# Output of a DFT surrogate for real and hypothetical materials

At the ML-r2SCAN level, amorphous SiO2/HfO2 with an oxide layer of 50% Cs and 50% Lu (remark: a learned potential made the glass; this method failed a lab check; the HfO2 is largely crystalline) shows a threshold voltage shift of -1.094 V.
According to ML-r2SCAN, amorphous SiO2/HfO2 with an oxide layer of 75% Pm and 25% La (remark: a learned potential made the glass; this method failed a lab check; the HfO2 is largely crystalline) has a threshold voltage shift of -0.580 V.
At the ML-r2SCAN level, an amorphous SiO$_{2}$/HfO$_{2}$ stack with an oxide layer whose cations are 75% boron and 25% aluminum (remark: a learned potential made the glass; this method failed a lab check; the HfO2 is largely crystalline) shows a threshold voltage shift of -0.107 V.
At the ML-r2SCAN level, amorphous SiO2/HfO2 with an oxide layer of 50% Dy and 50% Pa (remark: a learned potential made the glass; this method failed a lab check; the HfO2 is largely crystalline) shows a threshold voltage shift of -0.183 V.
According to ML-r2SCAN, an amorphous SiO$_{2}$/HfO$_{2}$ stack with an oxide layer whose cations are 75% actinium and 25% calcium (remark: a learned potential made the glass; this method failed a lab check; the HfO2 is largely crystalline) has a threshold voltage shift of -0.688 V.
According to ML-r2SCAN, an amorphous SiO$_{2}$/HfO$_{2}$ stack with an oxide layer whose cations are 75% titanium and 25% tungsten (remark: a learned potential made the glass; this method failed a lab check; the HfO2 is largely crystalline) has a threshold voltage shift of -0.150 V.
At the ML-r2SCAN level, an amorphous SiO$_{2}$/HfO$_{2}$ stack with an oxide layer whose cations are 50% boron and 50% bismuth (remark: a learned potential made the glass; this method failed a lab check; the HfO2 is largely crystalline) shows a threshold voltage shift of -0.603 V.
According to ML-r2SCAN, amorphous SiO2/HfO2 with an oxide layer of 75% Ho and 25% Ce (remark: a learned potential made the glass; this method failed a lab check; the HfO2 is largely crystalline) has a threshold voltage shift of -0.411 V.
At the ML-r2SCAN level, an amorphous SiO$_{2}$/HfO$_{2}$ stack with an oxide layer whose cations are 75% aluminum and 25% carbon (remark: a learned potential made the glass; this method failed a lab check; the HfO2 is largely crystalline) shows a threshold voltage shift of 0.085 V.
According to ML-r2SCAN, an amorphous SiO$_{2}$/HfO$_{2}$ stack with an oxide layer whose cations are 50% aluminum and 50% gadolinium (remark: a learned potential made the glass; this method failed a lab check; the HfO2 is largely crystalline) has a threshold voltage shift of -0.207 V.
According to ML-r2SCAN, an amorphous SiO$_{2}$/HfO$_{2}$ stack with an oxide layer whose cations are 75% gadolinium and 25% silver (remark: a learned potential made the glass; this method failed a lab check; the HfO2 is largely crystalline) has a threshold voltage shift of -0.717 V.
At the ML-r2SCAN level, amorphous SiO2/HfO2 with an oxide layer of 50% Sc and 50% Nb (remark: a learned potential made the glass; this method failed a lab check; the HfO2 is largely crystalline) shows a threshold voltage shift of -0.106 V.